Rh₁₄Ni₃V₃Mn₂ (space group I4̄), (100) surface by ML-r²SCAN → work function 4.43 eV
Mo (110)/C40-structured NbSi₂ (112̄1) stack by ML-r²SCAN+rVV10 (remark: this method failed a lab check) → work of separation 4.51 J/m²
Pt₁₂Y₃K₂Cs (space group P3̄m1) by ML-r²SCAN → predicted band gap 0.00 eV
KTaO3/BaSn0.5Ge0.5O3 on BaSn0.5Ge0.5O3(001) by an ML model of a dielectric-dependent hybrid with spin–orbit coupling (remark: this method failed a lab check) → electron barrier from the first layer into the second -1.74 eV
Mn₂Ti₄Sc (space group I4/mmm), (101) surface by ML-PBEsol → work function 3.62 eV
AgBa₂ (space group I4₁/amd), (100) surface by ML-r²SCAN → work function 2.38 eV
Sc5InGa2Co (space group C2/c) by ML-r²SCAN → bulk modulus 78 GPa
melt-quenched amorphous Te₀.₈₂Se₀.₁₈ by ML-r²SCAN+D3 (remark: a learned potential made the glass) → formation energy 0.11 eV/atom
SrTl₄TeSe₂ (space group P2₁) by ML-r²SCAN+rVV10 → mean electron mass 0.39 electron masses
Rb2TlNpF8 (space group I-4m2) by ML-r²SCAN → predicted band gap 0.82 eV
Fe₄Sb₂O₉ (space group P6₃/m), (0001) surface, from the bulk band edges by ML-r²SCAN → ionization potential 5.08 eV
Cmmm Ta5B6(010) on P63/mmc MoTe2(0001) by ML-r²SCAN+rVV10 with HSE06 band edges (remark: this method failed a lab check) → electron barrier 0.36 eV
fcc Ni (110)/CaFe2O4-type SrIn₂O₄ (100) interface by ML-r²SCAN+rVV10 with HSE06 band edges (remark: this method failed a lab check) → electron barrier 0.48 eV
melt-quenched amorphous Te₀.₇₈Si₀.₂₂O₂ by ML-r²SCAN+rVV10 (remark: a learned potential made the glass) → formation energy -1.47 eV/atom
BiAs₂PO₆ (space group P1̄) by ML-r²SCAN (remark: without LO-TO splitting) → top optical phonon 1065 cm⁻¹
CaNa₂Si₃O₈ (space group P2₁) by ML-HSE06 (remark: without LO-TO splitting) → top optical phonon 1148 cm⁻¹
TiN (001)/B-type pentoxide-structured Nb₂O₅ (100) stack by ML-r²SCAN+rVV10 with HSE06 band edges → electron barrier 0.38 eV
Au17Co12Si20 (space group I-43m), neutral Au vacancy, Au-rich by ML-r²SCAN → defect formation energy 0.04 eV
melt-quenched amorphous Si₀.₆₄B₀.₂₅O₀.₁₁ (2.326 g/cc) by ML-r²SCAN+rVV10 (remark: a learned potential made the glass) → Young's modulus 125 GPa
TeO₃ (space group F4̄3m) by ML-r²SCAN+rVV10 → predicted band gap 1.42 eV
film of rhombohedral BaNiF₆ (112̄0) on rhombohedral KPrO₂ (101̄4) by ML-r²SCAN+rVV10 (remark: this method failed a lab check) → work of separation 0.85 J/m²
monoclinic NbAs₂ (001)/trigonal BaMg₂P₂ (101̄1) interface, fit 3 by ML-r²SCAN+rVV10 with HSE06 band edges (remark: this method failed a lab check) → electron barrier 0.34 eV
orthorhombic YGe₃ (021)/orthorhombic SrSnO₃ (001) interface by ML-r²SCAN+rVV10 with HSE06 band edges (remark: this method failed a lab check) → electron barrier -0.03 eV
Li₄Te₈As₂W₆Au (space group P1̄) by ML-r²SCAN → predicted band gap 0.36 eV
SrGeF₆ (space group Cmme) by ML-r²SCAN → hole mass 4.6 m_e
melt-quenched amorphous Ge₀.₂₅As₀.₁₃Te₀.₃₁Se₀.₃₁ by ML-r²SCAN (remark: a learned potential made the glass) → static dielectric constant 15.1
orthorhombic LaInO₃ (001) on top of orthorhombic Sc₂S₃ (001) by ML-r²SCAN+rVV10 with HSE06 band edges → valence offset (film less substrate) -1.22 eV
Ca9Ga9NiPd21 (space group Cmmm), (021) surface by ML-r²SCAN → work function 3.44 eV
TaCa₂As₃ (space group Im3̄m) by ML-HSE06 → predicted band gap 0.00 eV
Ti₄BeZn₃Cs₈O₁₆ (space group C2) by ML-r²SCAN → shear modulus 17.4 GPa
GaSO₃Cl₂F (space group P1̄), (212) surface by ML-r²SCAN → surface energy 0.15 J/m²
CaGeN₂ (space group Pbca), Geᵢ by ML-HSE06 (remark: further charges may be stable) → transition level above valence band (0/-1) 2.74 eV